Machine-learning estimates, not calculations

| crystal | functional | remark | interfacial work of separation [J/m²] |
|---|---|---|---|
| Pnma NiGe(101) on Cmc21 Cs2Se3(110) | ML-predicted r2SCAN+rVV10 | this method failed a lab check: work of separation | 0.91 |
| Im-3m Li(110) on C2/c Cu6Sn5(001) | ML-predicted r2SCAN+rVV10 | - | 1.99 |
| hexagonal BaAg₅(112̄1)/orthorhombic Nb₂B₃(010) junction | ML-predicted r2SCAN+rVV10 | - | 2.42 |
| P63/mmc Re(10-11) on P63mc CdS(10-10) | ML-predicted r2SCAN+rVV10 | this method failed a lab check: work of separation | 2.22 |
| interface between Ru(0001) and tetragonal zirconia-type HfO₂(101) | ML-predicted r2SCAN+rVV10 | this method failed a lab check: a work of adhesion's change between two substrates | 1.68 |
| monoclinic Pd₇Se₂(101̄)/cubic LuIr₂(100) junction | ML-predicted r2SCAN+rVV10 | - | 3.72 |
| rhombohedral KNdTe₂(101̄4)/tetragonal Ca₄Bi₂O(001) junction | ML-predicted r2SCAN+rVV10 | - | 0.79 |
| cubic TiW(100) [bcc (100)]/cubic YbIn(111) junction | ML-predicted r2SCAN+rVV10 | - | 2.9 |
| tetragonal Mo₂N(101)/cubic AlSb(110) junction | ML-predicted r2SCAN+rVV10 | this method failed a lab check: work of separation | 3.2 |
| orthorhombic Cr₃C₂(101)/hexagonal Ru₂B₃(101̄0) junction | ML-predicted r2SCAN+rVV10 | - | 5.12 |
| hexagonal TaSi₂(101̄1)/SnSe(100) [Pnma] junction | ML-predicted r2SCAN+rVV10 | this method failed a lab check: work of separation | 1.14 |
| P-3m1 Sc2C(0001) on P63/mmc V2AlC(0001) | ML-predicted r2SCAN+rVV10 | - | 3.47 |